However they are worded, all statements below give machine-learned estimates of the named method's results, not calculations or measurements. Some random noise has been added.

If you need the defect-defect binding energy for interstitial Zn as a nearest neighbour of substitutional Ga on the Ge site in SiGe, ordered as zinc blende (the real alloy is random) (remark: all defects neutral), ML-HSE06 gives 1.49 eV.
Q: What is the ML-r2SCAN solute segregation energy (energy with the dopant at its preferred interface site less that with it in the semiconductor) for one Mg atom in place of a host Si atom in the interfacial region of MoN/Si(001) (remark: an idealized interface)? A: about -3.01 eV.
Our ML-HSE06 estimate of the binding energy (energy released when two neutral defects form a neutral pair) for the nearest-neighbour pair of an extra Sc atom between lattice sites and H occupying one P site in zinc-blende GaP is 2.7 eV.
Result for Rh(001)/MgGa2O4(001) (spinel structure) with Cl at 0.20 monolayer coverage between film and substrate (remark: not checked against measurements), ML-r2SCAN level, work of separation after relaxation: about 0.18 J/m².
Density functional theory with ML-r2SCAN puts the interfacial dopant segregation energy for the Hf_i defect where Re (hcp) meets Si(110) (remark: an idealized interface) at -2.97 eV.
Next is the 1NN complex of S substituting for Si with Mn at a site normally held by Ge in SiGe, ordered as zinc blende (the real alloy is random), where ML-HSE06 puts the neutral-pair binding energy (positive when the pair is more stable than its separate neutral parts) at 2.4 eV.
In the ML-r2SCAN description of an extra W atom between lattice sites where YSe meets Si(001) (remark: an idealized interface), the interface segregation energy (referenced to the dopant inside the semiconductor, negative if the best interface site attracts it) is -0.61 eV.
